Note: every value here is a machine-learned estimate of the named method's result; none was calculated or measured. Some random noise has been added.

The ML-predicted r2SCAN data give the dopant segregation energy (best interface site relative to the semiconductor interior, negative if the interface is preferred) for an extra H atom between lattice sites at the interface of Si (001) with an overlayer of a-Al2Ti2O7 (remark: an idealized interface; a learned potential made the glass) as about -0.5 eV.
For the Zn(Ge)–Ta(i) pair in α-Ge, the binding energy (positive if they attract) (between neutral defects) expected from ML-predicted HSE06 is 1.7 eV.
ML-predicted HSE06 | an extra Al atom on the monolayer in the first coordination shell of Na substituting for W in 1L WSe2 | pair binding energy (energy of the isolated neutral defects minus that of the neutral pair) | 2.0 eV
Applied to a Ti$_{Mg}$-Cl$_{i}$ pair in magnesium oxide (MgO), ML-predicted HSE06 gives the E$_{bind}$ (neutral pair from neutral constituents, positive means attraction) as 6.58 eV.
The ML-predicted r2SCAN result for the interface segregation energy of Pt on Si (001) with one Ru atom in an interstitial position at the interface (remark: an idealized interface) is -1.3 eV.
Note that the ML-predicted r2SCAN segregation energy (best interface site versus semiconductor bulk, negative values favour pile-up) for Se at a site normally held by Si placed at the Rh2Sb-on-Si (001) interface (remark: an idealized interface) is -1.4 eV.
Based on ML-predicted r2SCAN+rVV10, the relaxed separation work (lower of the values for leaving the impurity on the film or on the substrate) for CuAu (101)/TaSi2 (11-21) (C40 structure) with 7.8 atoms/nm² of Cl between film and substrate (remark: this method has passed no lab check, and failed one on pairs that react) is estimated at about 0.5 J/m2.
The ML-predicted HSE06 prediction for the E_bind for neutral defects (isolated defects minus complex) of Ru_Zr–F_i in zircon-type ZrSiO4 is 1.7 eV.
For the pairing energy (positive means attraction) for neutral pair from neutral constituents of the complex formed by an Ag interstitial defect and Cr on a lattice site in diamond cubic Si (Fd-3m), ML-predicted HSE06 yields about 2.9 eV.
ML-predicted r2SCAN predicts the segregation energy (negative when the best interface site is more stable than a site inside the semiconductor) for interstitial B located at the SiGe (001)/Mo2C (ζ-Fe2N type) boundary (remark: an idealized interface) to be -3.49 eV.
For the Eb (> 0 is attractive) for neutral defects of the Sc_i-Zr_B complex in zincblende BAs, ML-predicted HSE06 yields about 1.89 eV.
For the Nb (110)-on-Ta2C (0001) (anti-CdI2 structure) interface carrying 9.0e14 atoms/cm² of H (remark: this method has passed no lab check, and failed one on pairs that react), the interfacial work of separation expected from ML-predicted r2SCAN+rVV10 is 4.3 J/m2.
